TcH8As4O16 [P-1, no. 2] by ML-HSE06, on the structure from r2SCAN+U → clamped-ion dielectric permittivity ε(∞) 2.84
Cs2LiScF6 [Fm-3m, no. 225] by ML-r²SCAN → clamped-ion dielectric permittivity ε(∞) 2.36
AlBiAs2O8 [Imma] by ML-HSE06 → clamped-ion dielectric permittivity ε(∞) 3.74
Ga4SnO8 [C2/m, no. 12] by ML-r2SCANh → clamped-ion dielectric permittivity ε(∞) 3.48
K2BaMgAl6O12 [P21/m] by ML-r²SCAN → clamped-ion dielectric permittivity ε(∞) 2.68
K3Y2BiS6 [P2/m, no. 10] by ML-HSE06 → clamped-ion dielectric permittivity ε(∞) 5.01
NaSi3P3 [Pmc21, no. 26] by ML-r²SCAN → ε∞ (r2SCAN) 7.59
C4S6 [P21/c] by ML-HSE06 → clamped-ion dielectric permittivity ε(∞) 4.32
NiGaF5 [C2221] by ML-HSE06 → clamped-ion dielectric permittivity ε(∞) 2.29
C10H18N4O4S3 [P-1, no. 2] by ML-r2SCAN+rVV10 and HSE06 → clamped-ion dielectric permittivity ε(∞) 2.87
Ca2CuO2Cl2 [I4/mmm, no. 139] by ML-HSE06 → clamped-ion dielectric permittivity ε(∞) 3.76
NaLaNiWO6 [P21] by ML-r2SCAN+U and HSE06 → clamped-ion dielectric permittivity ε(∞) 4.37
Ca3(BO3)2 [C2/c, no. 15] by ML-r²SCAN → clamped-ion dielectric permittivity ε(∞) 3.00
Y2Fe(SO4)2(TeO3)2 [P-1, no. 2] by ML-HSE06 → clamped-ion dielectric permittivity ε(∞) 3.14
GaAlH4SeSICl5 [P1, no. 1] by ML-r²SCAN → ε∞ (r2SCAN) 2.90
ScSb3Te6 [C2/c, no. 15] by ML-r²SCAN → ε∞ (r2SCAN) 19.3
Sr3CuIrO6 [C2/c] by ML-r2SCAN and HSE06 → clamped-ion dielectric permittivity ε(∞) 4.46
In14As3P11 [P3, no. 143] by ML-r²SCAN → ε∞ (r2SCAN) 10.2
TlNdO2 [R-3m, no. 166] by ML-HSE06 → clamped-ion dielectric permittivity ε(∞) 5.49
Na2ZnGeSe4 [Pmn21, no. 31] by ML-r²SCAN → clamped-ion dielectric permittivity ε(∞) 5.10
LaPrTi2F12 [P3121] by ML-r2SCAN+U and PBEsol+U → clamped-ion dielectric permittivity ε(∞) 2.33
Li3(O2)F [R-3m, no. 166] by ML-r²SCAN → clamped-ion dielectric permittivity ε(∞) 2.44
Ca5Ti2N6 [C2/c, no. 15] by ML-r²SCAN → ε∞ (r2SCAN) 5.63
Cs10MnAl9O20(OH)4 [P1, no. 1] by ML-r²SCAN → ε∞ (r2SCAN) 2.85
Cu2Cd2Mg5GeS10 [Pmm2] by ML-r²SCAN → ε∞ (r2SCAN) 5.60
Tb2Hf2O5Se2 [I4/mmm, no. 139] by ML-r²SCAN → ε∞ (r2SCAN) 5.21
CuS2Cl [P21/c] by ML-r²SCAN → ε∞ (r2SCAN) 6.80
CrTiMoO6 [P42nm, no. 102] by ML-r2SCAN+U and HSE06 → clamped-ion dielectric permittivity ε(∞) 6.75
C14H14N4O7 [P21] by ML-r²SCAN → ε∞ (r2SCAN) 2.97
YInO3 [R-3, no. 148] by ML-r²SCAN → ε∞ (r2SCAN) 4.04
Y3LaO6 [Ia-3, no. 206] by ML-r²SCAN → clamped-ion dielectric permittivity ε(∞) 3.83
AcRhTeO6 [P-31c, no. 163] by ML-HSE06 → clamped-ion dielectric permittivity ε(∞) 4.00